Machine-learning estimates, not calculations

| crystal | theory | remark | work of separation [J/m²] |
|---|---|---|---|
| film of Ta2AlC(0001) on MnF2(100) | surrogate r²SCAN+rVV10 | this method failed a lab check: work of separation | 2.19 |
| film of NbRu(101) on Pt(100) | surrogate r²SCAN+rVV10 | - | 5.46 |
| film of NiSi2(111) on Cu3Al(100) | surrogate r²SCAN+rVV10 | - | 2.48 |
| film of Hf(0001) on LiNbO3(11-20) | surrogate r²SCAN+rVV10 | this method failed a lab check: work of separation | 3.07 |
| Imma BaAg2(112) on P4/nmm BaHCl(001) | surrogate r²SCAN+rVV10 | this method failed a lab check: work of separation | 0.43 |
| film of Ti2GaC(0001) on YB4(100) | surrogate r²SCAN+rVV10 | - | 3.14 |
| film of RbLaS2(10-14) on InP(110) | surrogate r²SCAN+rVV10 | - | 0.6 |
| film of BaPdS2(010) on ε-GaSe(0001) | surrogate r²SCAN+rVV10 | - | 0.35 |